Surrogate-model predictions

Within ML-estimated HSE06, the F interstitial and an extra Na atom between lattice sites on neighbouring sites in monoclinic HfO2 (space group P21/c) is found to have a fixed-charge binding energy (q = 0) of 0.67 eV. Within ML-estimated HSE06, one Li atom in place of a host Ga atom immediately neighbouring Y on the Ga sublattice in wurtzite GaN is found to have a binding energy (positive if they attract) (Li_Ga(-1) + Y_Ga(0) → Li_Ga–Y_Ga(-1)) of 0.24 eV.